Estimated by a model fitted to DFT

* C (Fd-3m), Nb_C–V_C complex [-2], diamond-cubic: estimated r2SCAN long-range migration barrier 8.27 eV
* TiO2, Au_int carrying total charge +2, anatase: ML-predicted r2SCAN diffusion barrier 1.29 eV
* 4H-SiC, one Nb atom in place of a host Si atom paired with an extra Ni atom between lattice sites at nearest-neighbour distance: ML-estimated HSE06 (remark: shallow levels aren't counted) position of the +2/+1 level above the VBM 0.43 eV
* hafnon, HfSiO4, extra N atom between lattice sites with C at an interstitial site as its nearest neighbour: ML-estimated HSE06 (remark: shallow levels aren't counted) ε(-1/-2) referenced to the valence band edge 5.35 eV
* o-HfO2 (Pca21), cadmium on the hafnium site paired with strontium substituting for hafnium: surrogate HSE06 E_B (neutral) 0.97 eV
* CuAu-type InGaAs2, O substituting for As and Co at an interstitial site on neighbouring sites, an ordered alloy: estimated HSE06 (remark: shallow levels aren't counted) transition level above valence band (+2/0) 0.48 eV
* beta-Ga2O3, first-neighbour pair formed by the Ga_i defect and a single Cr interstitial: surrogate HSE06 reaction energy gain for Cr_i(+2) + Ga_i(+3) → Cr_i–Ga_i(+5) -1.33 eV
* MgO (Fm-3m), Sn on Mg's site next to Ti on Mg's site: ML-HSE06 binding energy evaluated at the conduction band's bottom 0.49 eV